# Predictions of a model fitted to DFT for known or invented materials

Cu$_{15}$Cd$_{8}$MoAs$_{8}$Te$_{8}$Se$_{24}$ (space group P-1, triclinic) was studied in ML-r2SCAN+rVV10, where its largest atomic magnetic moment equals 1.90 Bohr magnetons.

Within ML-DFT (r2SCAN), Ru2Pd2Ir (space group P42/mnm) is found to have a largest atomic magnetic moment of 0.48 Bohr magnetons.

Within ML-r2SCAN+U, Ac$_{2}$NiCrBr$_{6}$ (space group P-1, triclinic) is found to have a largest atomic magnetic moment of 3.60 Bohr magnetons.

Within ML-DFT (r2SCAN), ScZn2MoO6 (space group Pc) is found to have a largest atomic magnetic moment of 0.50 Bohr magnetons.

CuMgO2 (space group C2/m) was studied in ML-r2SCANh, where its largest atomic magnetic moment equals 0.70 Bohr magnetons.

Within ML-DFT (r2SCAN), Lu$_{2}$IrO$_{5}$ (space group Cmc2$_{1}$, orthorhombic) is found to have a largest atomic magnetic moment of 0.47 Bohr magnetons.

ordered Na$_{0.75}$Li$_{0.25}$Mo$_{2}$O$_{5}$ (space group Pmma, orthorhombic) was studied in ML-DFT (r2SCAN), where its largest atomic magnetic moment equals 0.56 Bohr magnetons.

VCo$_{4}$Ga$_{5}$ (space group P4/mmm, tetragonal) was studied in ML-DFT (r2SCAN), where its largest atomic magnetic moment equals 1.55 Bohr magnetons.

Sc$_{2}$NiIr$_{5}$Ga$_{2}$ (space group P4/mbm, tetragonal) was studied in ML-DFT (r2SCAN), where its largest atomic magnetic moment equals 0.97 Bohr magnetons.

Fe2Co2Ir (space group Pmma) was studied in ML-DFT (r2SCAN), where its largest atomic magnetic moment equals 3.09 Bohr magnetons.

Cd$_{4}$CoTe$_{5}$ (space group I4/m, tetragonal) was studied in ML-r2SCAN+U+rVV10, where its largest atomic magnetic moment equals 2.35 Bohr magnetons.

Within ML-DFT (r2SCAN), Y$_{3}$Zr$_{8}$Mn$_{12}$Ni (space group R-3m, rhombohedral) is found to have a largest atomic magnetic moment of 3.67 Bohr magnetons.